Surrogate-model predictions

- film of YZn(100) [Pm-3m] on LiAlGe(110) [F-43m]: ML-estimated r2SCAN+rVV10 (remark: this method failed a lab check: work of separation) work of separation 2.18 J/m²
- film of PbTi3O7(001) [P2_1/m] on CuPN2(110) [I-42d]: ML-estimated r2SCAN+rVV10 work of separation 1.44 J/m²
- P21/c Bi2O3(010) on P-3m1 Hf2N2S(01-11): ML-estimated r2SCAN+rVV10 work of separation 0.67 J/m²
- P-31m Ta2N(10-10) on Fd-3m LaRu2(111): ML-estimated r2SCAN+rVV10 work of separation 3.58 J/m²
- film of Ni2Si(101) [Pnma] on PtGe(001) [Pnma]: ML-estimated r2SCAN+rVV10 work of separation 2.84 J/m²
- film of WN(0001) [P-6m2] on As(0001) [R-3m]: ML-estimated r2SCAN+rVV10 work of separation 2.15 J/m²
- film of NiAl(110) [Pm-3m] on ZnSiAs2(110) [I-42d]: ML-estimated r2SCAN+rVV10 (remark: this method failed a lab check: work of separation) work of separation 1.47 J/m²
- Pm-3m PrMg(110) on P21/c MoO2(10-1): ML-estimated r2SCAN+rVV10 work of separation 3.01 J/m²
- Pm-3m ErMg(100) on Fm-3m TiC(100): ML-estimated r2SCAN+rVV10 work of separation 2.56 J/m²
- film of Hf2Te(001) [C2/m] on LaN(100) [Fm-3m]: ML-estimated r2SCAN+rVV10 (remark: this method failed a lab check: work of separation) work of separation 1.51 J/m²
- film of ZnSe(111)A [F-43m] on Ga2Te5(100) [I4/m]: ML-estimated r2SCAN+rVV10 work of separation 0.37 J/m²
- film of RbDyO2(10-14) [R-3m] on ZnTe(110) [F-43m]: ML-estimated r2SCAN+rVV10 work of separation 0.49 J/m²
- P63/mmc AlTi4N3(0001) on P21 Te2O5(001): ML-estimated r2SCAN+rVV10 (remark: this method failed a lab check: work of separation) work of separation 3.98 J/m²
- film of TiAl3(101) [I4/mmm] on Ta5Si3(110) [I4/mcm]: ML-estimated r2SCAN+rVV10 work of separation 4.57 J/m²
- film of BaMg2P2(10-11) [P-3m1] on CsPbBr3(100) [Pm-3m]: ML-estimated r2SCAN+rVV10 work of separation 0.68 J/m²
- film of TiH2(101) [I4/mmm] on Cu2CdSnTe4(101) [I-42m]: ML-estimated r2SCAN+rVV10 (remark: this method failed a lab check: work of separation) work of separation 1.22 J/m²
- film of NaTmS2(0001) [R-3m] on Mg2V2O7(001) [P-1]: ML-estimated r2SCAN+rVV10 work of separation 0.57 J/m²
- LaScO3(010) (orthorhombic perovskite structure)–Zr(0001) interface: ML-estimated r2SCAN+rVV10 (remark: this method failed a lab check: a work of adhesion's change between two substrates) work of separation 2.16 J/m²
- film of Cu(111) [Fm-3m] on HfC(100) [Fm-3m]: ML-estimated r2SCAN+rVV10 work of separation 2.39 J/m²
- TaN-terminated Ta2N(11−21) (ε-Fe2N structure)–Cu3Au(111) interface: ML-estimated r2SCAN+rVV10 (remark: this method has passed no lab check, and failed one on pairs that react) work of separation 3.21 J/m²
- P4/nmm LaCuOS(101) on R-3c AlF3(0001): ML-estimated r2SCAN+rVV10 work of separation 1.23 J/m²
- P6/mmm YGa2(0001) on P63/mmc Ti2InN(0001): ML-estimated r2SCAN+rVV10 work of separation 3.92 J/m²
- film of TiGa3(112) [I4/mmm] on CdCN2(01-12) [R-3m]: ML-estimated r2SCAN+rVV10 (remark: this method failed a lab check: work of separation) work of separation 1.17 J/m²
- film of NbAs(101) [I4_1md] on ZrC(100) [Fm-3m]: ML-estimated r2SCAN+rVV10 work of separation 2.17 J/m²
- film of CoSn2(101) [I4/mcm] on ThRh3(100) [Pm-3m]: ML-estimated r2SCAN+rVV10 work of separation 3.57 J/m²
- film of Rh(100) [Fm-3m] on MoO3(100) [Pnma]: ML-estimated r2SCAN+rVV10 (remark: this method failed a lab check: work of separation) work of separation 1.3 J/m²
- film of V3Sn(100) [Pm-3n] on Ta4N5(001) [I4/m]: ML-estimated r2SCAN+rVV10 work of separation 3.22 J/m²
- film of NbB2(0001) [P6/mmm] on Pt2Si(100) [I4/mmm]: ML-estimated r2SCAN+rVV10 work of separation 4.73 J/m²
- I-4 Zr3Te(100) on Pm-3m YPd3(100): ML-estimated r2SCAN+rVV10 work of separation 3.42 J/m²
- Nb2O5(110) (B-type pentoxide structure)–Tl(0001) interface: ML-estimated r2SCAN+rVV10 (remark: this method failed a lab check: a work of adhesion's change between two substrates) work of separation 0.63 J/m²
- film of Ga4GeO8(20-1) [C2/m] on MgTe(11-20) [P6_3mc]: ML-estimated r2SCAN+rVV10 work of separation 0.75 J/m²
- film of Ag3Sn(001) [Pmmn] on LiTaO3(11-20) [R3c]: ML-estimated r2SCAN+rVV10 (remark: this method failed a lab check: work of separation) work of separation 0.59 J/m²